Predictions of a model fitted to DFT for possibly hypothetical materials:

| Compound | Space group | Case | Method | Formation energy [eV] |
|---|---|---|---|---|
| Mn2TiIn | #225 | neutral V_Ti defect, in the titanium-rich limit | ML-r²SCAN | 1.71 |
| Ag6Ga | #166 | neutral V_Ga defect, in the gallium-rich limit | ML-r²SCAN | 0.85 |